All results below come from a machine-learned surrogate that estimates what the named method would give; none is a calculation or measurement. Some random noise has been added.

Checked the surrogate HSE06 binding energy (energy released when two neutral defects form a neutral pair) for an empty Ge lattice site in the first coordination shell of the Y-on-Ge substitution in SiGe, ordered as zinc blende (the real alloy is random) and got 3.5 eV.
At the surrogate r2SCAN+rVV10 level, the relaxed film-substrate work of separation for TiN(001) on V2C(110) (ζ-Fe2N structure) with O at a coverage of 0.17 ML between them (remark: this method has passed no lab check, and failed one on pairs that react) is 2.15 J/m².
The short answer is that the surrogate r2SCAN segregation energy per atom (most stable interface position minus a position inside the semiconductor) for Ti3Cu4 on Si(110) with a single O interstitial at the interface (remark: an idealized interface) is about -1.6 eV.
The short answer is that the surrogate HSE06 neutral-pair binding energy for a monovacancy with the Ti interstitial as its nearest neighbour in Ge is 2.92 eV.
This section concerns the Bi(0001)/La2O3(0001) (A-type sesquioxide structure) stack with 2.00 ML of H between the layers (remark: not checked against measurements), whose work of separation after relaxation in surrogate r2SCAN is 0.09 J/m2.
Density functional theory with surrogate HSE06 puts the cluster binding energy (isolated neutral vacancy and dopants minus the neutral cluster) for a vacancy decorated with two Be and one C on adjacent substitutional sites in Si (Fd-3m) at about 3.4 eV.
Going by surrogate HSE06, the pair binding energy (neutral charge states, negative if unbound) for SiGe, ordered as zinc blende (the real alloy is random) containing one In atom in place of a host Si atom and N substituting for Ge as nearest neighbours should be 2.3 eV.
Within the surrogate r2SCAN+rVV10 approximation, the relaxed separation work (lower of the values for leaving the impurity on the film or on the substrate) for an overlayer of Ca(001) on WC-ended ζ-Fe2N-type W2C(110) with a sheet density of 1.7e14 B atoms per cm² at the buried interface (remark: this method has passed no lab check, and failed one on pairs that react) takes the value about 2.4 J/m².
